Calculated results with some random noise added

Task: estimate the approximate HSE06 result for Au on Si's site next to interstitial Na in diamond cubic Si in Fd-3m.
Answer: complex binding energy for total charge +1 0.25 eV

Task: estimate the approximate HSE06 result for C on O's site next to Mg on Hf's site in monoclinic HfO2 (remark: the host may rearrange around C_O–Mg_Hf(+4); C_O–Mg_Hf(+4) may not be converged; the host may rearrange around C_O(+6); C_O(+6) may not be converged).
Answer: complex binding energy for total charge +4 4.73 eV

Task: estimate the approximate HSE06 result for the Zr_Al substitutional defect with the Mg-on-Al substitution as its nearest neighbour in alpha-Al2O3 in R-3c.
Answer: binding energy (positive if they attract) (between neutral defects) 5.51 eV

Task: estimate the approximate HSE06 result for a nearest-neighbor pair of a hydrogen atom at an interstitial site and an As_Si substitution in α-quartz SiO2.
Answer: neutral-state association energy 4.39 eV

Task: estimate the approximate HSE06 result for a single La atom replacing Hf directly beside substitutional C on the O site in HfZrO4 in Pc (an ordered alloy).
Answer: defect-pair binding energy for C_O(+2) + La_Hf(-1) → C_O–La_Hf(+1) 0.89 eV

Task: estimate the approximate HSE06 result for Ti substituting for Mo next to a H interstitial in molybdenite (MoS2) in P63/mmc.
Answer: pair binding energy (Ti_Mo(-1) + H_i(+1) → Ti_Mo–H_i(0)) 0.6 eV

Q: What does approximate HSE06 give for a vacancy on the O sublattice adjacent to an empty O lattice site in rutile GeO2 (remark: v_O–v_O(+4) may not be converged)?
A: The binding energy at E_F = the valence band's top is -0.6 eV.